Estimates for ideal, clean interfaces

Task: estimate the estimated r²SCAN+rVV10 result for the cubic TiRu(100)/orthorhombic W2C(101) interface.
Answer: work of separation 5.63 J/m²

Task: estimate the estimated r²SCAN+rVV10 result for the cubic CuI(110)/eulytite-type Bi4Ge3O12(110) interface.
Answer: work of separation 0.42 J/m²

Q: What does estimated r²SCAN+rVV10 give for the cubic ScB12(110)/orthorhombic Sr2SnS4(100) interface (remark: this method failed a lab check: work of separation)?
A: The work of separation is 1.19 J/m².

Q: What does estimated r²SCAN+rVV10 give for the hexagonal AuSn(10-10)/monoclinic ZrTe3(001) interface?
A: The work of separation is 0.56 J/m².

Task: estimate the estimated r²SCAN+rVV10 result for the β-Ta2N(10-10)/monoclinic TaSe3(001) interface.
Answer: work of separation 2.15 J/m²

Q: What does estimated r²SCAN+rVV10 give for the monoclinic Ba3As14(010)/orthorhombic P2O5(100) interface?
A: The work of separation is 0.42 J/m².

Task: estimate the estimated r²SCAN+rVV10 result for the cubic LaZn(110)/A15 Nb3Te(110) interface.
Answer: work of separation 3.2 J/m²

Q: What does estimated r²SCAN+rVV10 give for the CsCl-type TlCl(100)/tetragonal MnF2(110) interface?
A: The work of separation is 0.25 J/m².

Task: estimate the estimated r²SCAN+rVV10 result for the Sn-ended Zr2SnC(0001) (211 MAX structure)–La(111) interface (remark: this method has passed no lab check, and failed one on pairs that react).
Answer: work of separation 2.7 J/m²

Q: What does estimated r²SCAN+rVV10 give for the hexagonal Co(0001)/orthorhombic V6Si5(110) interface?
A: The work of separation is 4.73 J/m².

Q: What does estimated r²SCAN+rVV10 give for Pm-3m Pd3Sn(111) on Fm-3m NaBr(100) (remark: this method failed a lab check: work of separation)?
A: The work of separation is 0.49 J/m².

Task: estimate the estimated r²SCAN+rVV10 result for the zircon-type NbBO4(100)/hexagonal K3Bi(10-10) interface.
Answer: work of separation 0.69 J/m²

Q: What does estimated r²SCAN+rVV10 give for the tetragonal WSi2(110)/cubic HoTl(100) interface?
A: The work of separation is 3.24 J/m².

Q: What does estimated r²SCAN+rVV10 give for the cubic ZrMo2(111)/rhombohedral SmSI(0001) interface (remark: this method failed a lab check: work of separation)?
A: The work of separation is 0.92 J/m².

Q: What does estimated r²SCAN+rVV10 give for the fcc Pd(100)/α-BiTaO4(010) interface (remark: this method failed a lab check: work of separation)?
A: The work of separation is 0.82 J/m².

Q: What does estimated r²SCAN+rVV10 give for the tetragonal CuAl2(110)/hexagonal Nb2AlC(0001) interface?
A: The work of separation is 4.03 J/m².